# Neural-network predictions for real and hypothetical materials

Ta₈Ag(1 1 2) slab (space group I4/mmm)
functional: ML-r2SCAN meta-GGA
DFT-r2SCAN OOH adsorption energy: 1.56 eV